Machine-learning estimates, not calculations

Calculations on the interstitial W atom in the 0 charge state in ZrO2 (space group P42/nmc) (tetragonal) with ML-HSE06 yield a diffusion barrier of 1.88 eV.